Estimates for ideal, clean interfaces

We ran surrogate r²SCAN+rVV10 on Fe (110) on top of Mo-terminated A15-type Mo3Si (110) (remark: this method has passed no lab check, and failed one on pairs that react) and found that its W_sep is 5.32 J/m^2.
When tetragonal Pt2Si (100)/cubic SrS (100) is calculated with surrogate r²SCAN+rVV10 (remark: this method failed a lab check: work of separation), the W_sep is 0.97 J/m^2.
When NiAl (110) on top of rock salt-type LiCl (110) is calculated with surrogate r²SCAN+rVV10 (remark: this method failed a lab check: a work of adhesion's change between two substrates), the W_sep is 0.36 J/m^2.
We ran surrogate r²SCAN+rVV10 on cubic InTe (111)/hexagonal NbGe2 (0001) and found that its W_sep is 1.49 J/m^2.
When Im-3m Nb(110) on Pnna BiTaO4(010) is calculated with surrogate r²SCAN+rVV10 (remark: this method failed a lab check: work of separation), the W_sep is 1.79 J/m^2.
When Pm-3m FeNi3(111) on Fm-3m Li2Se(111) is calculated with surrogate r²SCAN+rVV10 (remark: this method failed a lab check: work of separation), the W_sep is 0.76 J/m^2.
When cubic NiAl (110)/orthorhombic Sr2PdO3 (001) is calculated with surrogate r²SCAN+rVV10 (remark: this method failed a lab check: work of separation), the W_sep is 1.4 J/m^2.
We ran surrogate r²SCAN+rVV10 on CuAu (101) on top of Sr-terminated orthorhombic perovskite-type SrZrO3 (010) (remark: this method failed a lab check: a work of adhesion's change between two substrates) and found that its W_sep is 0.93 J/m^2.